Neural-network predictions for known or invented materials

Calculations on Cmc2_1 ZrGeTe4(010) deposited on I4/mmm SrO2(001) with ML-r2SCAN+rVV10 with HSE06 band edges yield a valence band offset (ZrGeTe4 relative to SrO2) of 1.5 eV. Calculations on BaY2Se4 (I-42d) with ML-r2SCAN+rVV10 yield an effective mass of electrons of 0.7 m0. With ML-r2SCAN, we obtain for LaYSiO5 (F-43m) (for T = 300 K) an isotopically pure lattice thermal conductivity of 4 W/(m K). Calculations on Tl3VSe2S2 (Cmm2) with ML-r2SCAN+rVV10 yield a hole effective mass mp* of 0.9 m0. With ML-RPBE, we obtain for the (1 1 0) BaNiSi3 surface (Cmcm) an O adsorption energy (RPBE) of -1.3 eV. Calculations on amorphous TiO2-La2O3-SiO2 (molar ratio 83.9:7.5:8.6) with ML-r2SCAN with HSE06's shift (remark: a learned potential made the glass; this method failed a lab check) yield a predicted optical gap E_opt from Tauc extrapolation of 4.2 eV. Calculations on neutral Vac(Mo) in Mo2S5 (Cm) (molybdenum chemical potential at its upper limit) with ML-r2SCAN+rVV10 yield an E_f of 5.8 eV. Calculations on LiNd2OsO6 (P21/c) with ML-r2SCAN (remark: without LO-TO splitting) yield a highest phonon wavenumber at q = 0 (without LO–TO splitting) of 709 cm^-1. With ML-r2SCAN, we obtain for neutral Vac(F) in Li2TiF6 (P6_3mc) (fluorine chemical potential at its upper limit) an E_f of 5.4 eV. Calculations on the (211) surface of SnSe3 (P4/mmm) with ML-r2SCAN+rVV10 yield an electron work function of 5.1 eV. Calculations on Sr5OS4 (I4) with ML-r2SCAN and r2SCAN+rVV10 yield a clamped-ion dielectric permittivity ε(∞) of 4.2. Calculations on Na2Si2O5 (I212121) with ML-r2SCAN+U yield an effective mass of electrons of 0.5 m0.